Estimates, from a fitted model

compound | ML-estimated highest phonon frequency [cm^-1]
CaH2WO5, 2251
YMoN3, 941
Ni0.28Co0.72Sc2O4, 695
K3LaO8, 887
BaLi2, 265
Na0.08Li0.92Cl, 247
SbF5, 745
LiBr2ScF6, 603
Ta2Bi2SeSO11, 1107
Rb2KMnC6N6, 2119
SiFN, 1019
Rb6Fe2P4O15, 1120
Cs8Sb4PtCl24, 315
NaLuMo3O8, 833
Li2S0.92Se0.08O4, 1245
Pt3As4(OF)6, 790